Estimates, from a fitted model

# ML-estimated melting point T_m [K]; ML-estimated polycrystalline Young's modulus [GPa]; ML-estimated average atomic volume [Å³]
Fe$_8$Gd$_{26}$In$_9$ (P4/mbm) | 1215 68 26
EuLi2 | 631 14.2 30
Cu$_2$I$_3$Cl | 571 21.9 30
MgSe$_4$SiSr | 1303 51 26
CuCdMn | 1030 96 16.0
PdBr$_4$ | 423 18.8 29
BeCr | 1998 246 10.1
Ni$_5$Sr | 1540 148 14.5
PtPdSi | 1475 167 14.1
WPt$_2$ (I4/mmm) | 2354 387 15.0
MgCsF$_3$ | 1124 65 16.6
Co<sub>6</sub>FeO<sub>12</sub>Se<sub>6</sub>Sm<sub>7</sub> | 1711 116 15.6
SnAg$_2$FeSe$_4$ | 978 40.2 26
MgSiSb$_2$ | 955 57 29
Pb$_5$MgK$_2$S$_{12}$ | 891 37.4 26
Cu3Ge7 | 709 101 17.3
Pd$_{11}$Cd$_{10}$ | 1448 108 16.6
Y3Sb | 2002 88 29
Ti$_{0.7}$Mn$_{2.3}$ | 1526 188 13.0
AuBr<sub>13</sub>Nd<sub>2</sub>Rb<sub>6</sub>Se | 796 19.0 36
Rb2HfCl6 | 1057 20.0 29
Ca0.9Sr0.1F2 | 1543 101 13.8
Nb5.64Ta0.36Te | 2019 180 18.3
La$_{0.315}$Ag$_{0.65}$Bi$_{0.135}$F$_2$ | 960 54 14.8